Ca4PtPd [C2/c]; ML-DFT (r2SCAN); Poisson's ratio (μ): 0.317
CaHf2N [Pbam]; ML-DFT (r2SCAN); Poisson's ratio (μ): 0.235
Sc3WMo8 [Immm]; ML-DFT (r2SCAN); Poisson's ratio (μ): 0.319
Hf2WCr3 [R-3m]; ML-DFT (r2SCAN); Poisson's ratio (μ): 0.298
CaAg3Co4O12 [Im-3]; ML-r2SCAN+U; Poisson's ratio (μ): 0.282
Ca3Mn2VRh3 [Cmme]; ML-DFT (r2SCAN); Poisson's ratio (μ): 0.302
Ca8LaMg7Ga2Ni6 [R3]; ML-DFT (r2SCAN); Poisson's ratio (μ): 0.301
CaYAu2Al2 [P-3m1]; ML-DFT (r2SCAN); Poisson's ratio (μ): 0.279
HfZrMoZn [P4mm]; ML-DFT (r2SCAN); Poisson's ratio (μ): 0.354
Fe3CO [Cmcm]; ML-DFT (r2SCAN); Poisson's ratio (μ): 0.309
NiRh7 [P2_1/m]; ML-DFT (r2SCAN); Poisson's ratio (μ): 0.281
SbCo3 [Pm-3m]; ML-DFT (r2SCAN); Poisson's ratio (μ): 0.283